Machine-learning estimates, not calculations

## molybdenum (110) [Im-3m]/Mo₃Ga (111) [Pm-3n] junction
estimated r2SCAN+rVV10 results
work per unit area to separate the interface into two free surfaces: 4.81 J/m^2

## Cu₃Sn (100) [Pmmn]/lutetium phosphate (100) [I4₁/amd] junction
estimated r2SCAN+rVV10 results
remark: this method failed a lab check: work of separation
work per unit area to separate the interface into two free surfaces: 0.44 J/m^2